Estimated by a model fitted to DFT

m-ZrO2, C_{Zr}–Ga_{Zr} / ML-predicted HSE06 / pairing energy (C_{Zr}^{1+} + Ga_{Zr}^{1-} -> (C_{Zr}-Ga_{Zr})^{0}, positive if bound) 0.92 eV
h-BN [P6_3/mmc], F_{N}–H_{i} / ML-predicted HSE06 / pairing energy (p-type limit, EF = Ev, positive if bound) -1.41 eV
zinc-blende ZnSe [F-43m], As on Se's site next to Sb on Zn's site / surrogate HSE06 / pairing energy (As_{Se}^{1-} + Sb_{Zn}^{1+} -> (As_{Se}-Sb_{Zn})^{0}, positive if bound) 0.9 eV
zinc-blende GaAs [F-43m], Ca_{Ga}–Sn_{Ga} / ML-estimated HSE06 / pairing energy (Ca_{Ga}^{1-} + Sn_{Ga}^{1+} -> (Ca_{Ga}-Sn_{Ga})^{0}, positive if bound) 0.26 eV
α-SnO [P4/nmm], Mo_{Sn}–Be_{i} / ML-HSE06 / pairing energy (Mo_{Sn}^{0} + Be_{i}^{2+} -> (Mo_{Sn}-Be_{i})^{2+}, positive if bound) 0.33 eV
wurtzite AlN, Cl_{N}–O_{N} / ML-predicted HSE06 (remark: shallow levels aren't counted) / (3+/1+) CTL above the VBM 3.8 eV
orthorhombic YF3 [Pnma], diffusion of interstitial gold, q=+2 / surrogate r2SCAN / migration barrier 1.67 eV
4H-SiC [P6_3mc], W_{Si}–O_{i} / ML-predicted HSE06 (remark: shallow levels aren't counted) / (1+/0) CTL above the VBM 1.48 eV
beta-Ga2O3, Lu_{Ga}–Zn_{Ga} / surrogate HSE06 / pairing energy (neutral pair from neutral constituents, positive if bound) 0.09 eV
α-Al2O3 [R-3c], P on Al's site next to Y on Al's site / surrogate HSE06 (remark: shallow levels aren't counted) / (0/2-) CTL below the CBM 2.07 eV
zinc-blende GaP [F-43m], vacancy-mediated carbon diffusion on the gallium sublattice, q=-2 / surrogate r2SCAN / migration barrier 2.85 eV
bixbyite In2O3, Fe_{In}–W_{In} / ML-estimated HSE06 / pairing energy (Fe_{In}^{0} + W_{In}^{3+} -> (Fe_{In}-W_{In})^{3+}, positive if bound) 0.17 eV
rutile GeO2 [P4_2/mnm], Ca_{Ge}–Se_{O} / ML-HSE06 (remark: shallow levels aren't counted) / (1-/2-) CTL above the VBM 2.15 eV
cubic C [Fd-3m], In_{C}–Mg_{C} / estimated HSE06 / pairing energy (neutral pair from neutral constituents, positive if bound) 6.53 eV
monoclinic HfO2 [P21/c], Ca on Hf's site next to Li on Hf's site / ML-predicted HSE06 / pairing energy (Ca_{Hf}^{2-} + Li_{Hf}^{1-} -> (Ca_{Hf}-Li_{Hf})^{3-}, positive if bound) 0.52 eV
zinc-blende AlAs [F-43m], diffusion of interstitial antimony, q=0 / ML-r2SCAN / migration barrier 0.81 eV
diamond cubic Si [Fd-3m], substitutional tin dopant next to interstitial vanadium / ML-estimated HSE06 / pairing energy (neutral pair from neutral constituents, positive if bound) 0.12 eV
monoclinic ordered Hf0.5Zr0.5O2 [Pc], C_{O}–Ti_{Zr}, chemically ordered alloy / ML-estimated HSE06 / pairing energy (C_{O}^{2-} + Ti_{Zr}^{0} -> (C_{O}-Ti_{Zr})^{2-}, positive if bound) 0.66 eV
rutile SnO2 [P42/mnm], C on O's site next to a vacancy of Sn / estimated HSE06 (remark: shallow levels aren't counted) / (2+/0) CTL above the VBM 2.5 eV
periclase (MgO), As_{Mg}–In_{Mg} / ML-estimated HSE06 / pairing energy (As_{Mg}^{1-} + In_{Mg}^{0} + e⁻ -> (As_{Mg}-In_{Mg})^{2-}, positive if bound) 1.14 eV
α-quartz SiO2 [P3221], As on Si's site next to Nb on Si's site / surrogate HSE06 (remark: shallow levels aren't counted) / (2+/0) CTL above the VBM 2.9 eV
InGaZnO4 [P2/m], vacancy of Ga next to a vacancy of Ga, an ordered alloy / ML-estimated HSE06 / pairing energy (V_{Ga}^{3-} + V_{Ga}^{0} -> (V_{Ga}-V_{Ga})^{3-}, positive if bound) 0.71 eV
cubic Y2O3 [Ia-3], W on Y's site next to interstitial Cu / ML-HSE06 (remark: shallow levels aren't counted) / (2+/1+) CTL above the VBM 4.06 eV
tetragonal SrTiO3 [I4/mcm], In_{Ti}–Te_{O} / surrogate HSE06 (remark: shallow levels aren't counted) / (5+/3+) CTL above the VBM 0.81 eV